ML-r2SCAN+U gives Fe₃GeO₄ (Pmn2₁, orthorhombic) an elastic constant (C33) of 135 GPa.